Surrogate-model predictions

compound; functional; remark; result
ZrTe(10-10) with an AuSn(0001) overlayer; estimated r2SCAN+rVV10; -; work of separation (WoS) 1.1 J m⁻²
Ti-terminated CaTiO3(010) (orthorhombic perovskite type) with a Ru(0001) overlayer; estimated r2SCAN+rVV10; this method failed a lab check: a work of adhesion's change between two substrates; interfacial cleavage energy 1.83 J m⁻²
Im-3m Fe(100) on I-4 ZnIn2Se4(100); estimated r2SCAN+rVV10; this method failed a lab check: work of separation; work of separation (WoS) 1.39 J m⁻²
ZnO(11-20) with a Pt2B(0001) overlayer; estimated r2SCAN+rVV10; this method failed a lab check: work of separation; work of separation (WoS) 1.76 J m⁻²
Sc3InN(110) with a Tb(0001) overlayer; estimated r2SCAN+rVV10; -; work of separation (WoS) 2.3 J m⁻²
Pm-3m MgPd(110) on Pm-3m VIr3(100); estimated r2SCAN+rVV10; -; work of separation (WoS) 3.8 J m⁻²
monoclinic MoO2(100) with a CuTe(001) overlayer; estimated r2SCAN+rVV10; -; work of separation (WoS) 0.44 J m⁻²
NiCl2(0001) with an YIr2(111) overlayer; estimated r2SCAN+rVV10; this method failed a lab check: work of separation; work of separation (WoS) 0.78 J m⁻²
Ba3Nb2O8(0001) with a Ti2N(110) overlayer; estimated r2SCAN+rVV10; this method failed a lab check: work of separation; work of separation (WoS) 1.18 J m⁻²
Cs(110) with a PtIn2(111) overlayer; estimated r2SCAN+rVV10; -; work of separation (WoS) 0.77 J m⁻²
CaSO4(010) with a rhombohedral Ga2O3(10-11) overlayer; estimated r2SCAN+rVV10; -; work of separation (WoS) 0.56 J m⁻²
V3Sb(110) with a Mo5Ge3(110) overlayer; estimated r2SCAN+rVV10; -; work of separation (WoS) 5.29 J m⁻²
Ba2NF(10-14) with a TiAlN2(001) [rock salt (100)] overlayer; estimated r2SCAN+rVV10; this method failed a lab check: work of separation; work of separation (WoS) 1.61 J m⁻²
NbTe2(20-1) with an α-W(100) overlayer; estimated r2SCAN+rVV10; -; work of separation (WoS) 2.37 J m⁻²
V2O5(001) (shcherbinaite type) with a Ba(110) overlayer; estimated r2SCAN+rVV10; this method failed a lab check: a work of adhesion's change between two substrates; interfacial cleavage energy 2.81 J m⁻²
Th(100) with a TiGe2(010) overlayer; estimated r2SCAN+rVV10; -; work of separation (WoS) 2.42 J m⁻²
CaH2(001) with a MoGe2(001) overlayer; estimated r2SCAN+rVV10; this method failed a lab check: work of separation; work of separation (WoS) 1.7 J m⁻²
Sr4P2O(110) with a Ti4O5(100) overlayer; estimated r2SCAN+rVV10; this method failed a lab check: work of separation; work of separation (WoS) 0.94 J m⁻²
PtTe2(0001) with a Cu3Au(111) overlayer; estimated r2SCAN+rVV10; -; work of separation (WoS) 1.29 J m⁻²
MoN-terminated MoN(11−20) (δ-MoN type) with an Ir(001) overlayer; estimated r2SCAN+rVV10; this method has passed no lab check, and failed one on pairs that react; interfacial cleavage energy 4.43 J m⁻²
RbI(100) with an Ag(110) overlayer; estimated r2SCAN+rVV10; this method failed a lab check: work of separation; work of separation (WoS) 0.43 J m⁻²
CsPbCl3(100) with a Pd3Sn(100) overlayer; estimated r2SCAN+rVV10; this method failed a lab check: work of separation; work of separation (WoS) 0.96 J m⁻²
Ca(001) on Al-ended Ti2AlC(0001) (211 MAX structure); estimated r2SCAN+rVV10; this method has passed no lab check, and failed one on pairs that react; interfacial cleavage energy 1.51 J m⁻²
Ir(001) on SiO2(110) (rutile structure); estimated r2SCAN+rVV10; this method failed a lab check: a work of adhesion's change between two substrates; interfacial cleavage energy 0.92 J m⁻²